non-crystalline As₁₁Sb₁₈Te₅₅Se₁₆ by an ML model of a learned potential -> mass per unit volume 5.6 g/cm^3
amorphous Si75Ta18Ti7 oxide by an ML model of a learned potential -> mass per unit volume 3.1 g/cm^3
non-crystalline 69.9MgO·20.5Al₂O₃·8.4TiO₂·1.2SiO₂ by an ML model of a learned potential -> mass per unit volume 3.0 g/cm^3
non-crystalline 28.1Y₂O₃·28.1Al₂O₃·43.8SiO₂ by an ML model of a learned potential -> mass per unit volume 3.6 g/cm^3